Machine-learning estimates, not calculations

crystal; theory; remark; work of separation W_sep [J m⁻²]
AgScO₂ (0001)/Ca₂SnO₄ (010) interface; ML-predicted r2SCAN+rVV10; -; 2.07
P63/mmc MgMoN2(0001) on P21/c SrBiO3(011); ML-predicted r2SCAN+rVV10; -; 3.4
Fm-3m Ag(110) on Pm-3m Ti3AlC(111); ML-predicted r2SCAN+rVV10; -; 2.67
P6/mmm ThNi2(10-10) on P4/nmm BiOCl(001); ML-predicted r2SCAN+rVV10; this method failed a lab check: work of separation; 0.98
Au (110)/W₂B (211) interface; ML-predicted r2SCAN+rVV10; -; 3.27
Cmc21 Ag2GeS3(110) on F-43m TbNiSb(110); ML-predicted r2SCAN+rVV10; -; 1.6
Co₂MnSi (111)/TiRu (111) interface; ML-predicted r2SCAN+rVV10; -; 4.45
Ta₃N₅ (001)/ZnSnF₆ (011̄2) interface; ML-predicted r2SCAN+rVV10; -; 0.98
I4/mcm Ta2Ni(110) on F-43m CuI(100); ML-predicted r2SCAN+rVV10; this method failed a lab check: work of separation; 2.1
AuSn₄ (010)/HfB₂ (101̄1) interface; ML-predicted r2SCAN+rVV10; -; 1.94
Cu₃Al (100)/Ti₆O (101̄0) interface; ML-predicted r2SCAN+rVV10; -; 3.49
Cmcm ScGe2(010) on Fd-3m Si(111); ML-predicted r2SCAN+rVV10; this method failed a lab check: work of separation; 2.44